amorphous B59Si37Li4 oxide; ML-r2SCAN+rVV10 (remark: a learned potential made the glass); energy of formation from the elements -2.7 eV atom⁻¹
amorphous As22Ge14Te64; ML-r2SCAN+D3 (remark: a learned potential made the glass); form. energy 0.1 eV atom⁻¹
ZnSnP2 [I-42d], antisite P on the Zn sublattice; ML-r2SCAN+rVV10 with HSE06 band edges (remark: further charges may be stable); (0/-) charge transition level above the VBM 1.4 eV
Bi3O2Se3 [I4/mmm], F atom occupying an O lattice site; ML-r2SCAN+rVV10 with HSE06 band edges (remark: further charges may be stable); (+/0) charge transition level above the VBM 0.7 eV
β-(Al0.375Ga0.625)2O3/β-Al0.25In0.25Ga1.5O3 heterojunction, coherently strained to (010)-oriented β-Al0.25Ga1.75O3; an ML model of a dielectric-dependent hybrid+SOC (remark: this method failed a lab check); ΔE_v (β-Al0.75Ga1.25O3 relative to β-Al0.25In0.25Ga1.5O3) 0.0 eV
RbLiAgCl3 [P21/m]; ML-r2SCAN+rVV10; hole mass 4 m0
a-Ge43P9Te48; ML-r2SCAN with HSE06's shift (remark: a learned potential made the glass; this method failed a lab check); predicted E_Tauc 0.3 eV
Sr35Ca14Mg8Mn2Fe4Sn6 [Pbam]; ML-DFT-r2SCAN; incompressibility 21 GPa
BeCo2Cr6O12 [R-3m]; ML-r2SCAN+U, with HSE06's ε∞; ε_s 10
monolayer SnO on Cu(100); ML-r2SCAN+rVV10; work of adhesion W_adh for rigid separation 1.2 J/m²
GaN/Mg0.125Zn0.875O on ZnO(0001); ML-HSE06+SOC (remark: this method failed a lab check); ΔE_v (GaN relative to Mg0.125Zn0.875O) 0.1 eV
bilayer NiSeCl; ML-r2SCAN+rVV10 (remark: this method failed a lab check); work of adhesion 0.30 J/m²
hexagonal MoP(10-11)/chalcopyrite AgAlTe2(110) contact; ML-r2SCAN+rVV10 with HSE06 band edges (remark: this method failed a lab check); n-type barrier height 1.1 eV
ZrRuP [P-62m], Zr migration by the vacancy mechanism, path: the easiest; ML-r2SCAN on a learned potential's paths; E_mig 3.2 eV
a-Si0.8Y0.15Ti0.05O1.676N0.166; ML-DFT-r2SCAN (remark: a learned potential made the glass); predicted bandgap with tail states 3.0 eV
Ti2Al12GaAg [R-3m]; ML-DFT-r2SCAN; resistivity ρ at 300 K 20 μΩ-cm
Li2S [P63/mmc], (11-21)-oriented surface; ML-r2SCAN+rVV10; surface energy 0.6 J/m²
Sr4AlSiGe6B6 [P-62m]; ML-DFT-r2SCAN; enthalpy of formation -0.3 eV atom⁻¹
P63mc BeO(0001)B on I41/amd TiO2(101); ML-r2SCAN+rVV10 with HSE06 band edges; ΔE_v (BeO relative to TiO2) -0.1 eV
a-As30Sb20Te50 (at.%); an ML model of a learned potential; mass density (ρ) 5.7 g cm⁻³
SrZr0.5Ti0.5O3/KTaO3 heterojunction, coherently strained to (001)-oriented KTaO3; an ML model of a dielectric-dependent hybrid+SOC (remark: this method failed a lab check); ΔE_c (KTaO3 relative to SrZr0.5Ti0.5O3) -0.8 eV
CdAlGaTe4 [I-4]; ML-DFT-HSE06; predicted E_gap 2.1 eV
Na3Pb5Bi [P-62m], (11-21)-oriented surface; ML-r2SCAN+rVV10; workfunction 3.5 eV
amorphous Fe41Si41P18 oxide; ML-r2SCAN with HSE06's shift (remark: a learned potential made the glass; this method failed a lab check); predicted E_Tauc 4.6 eV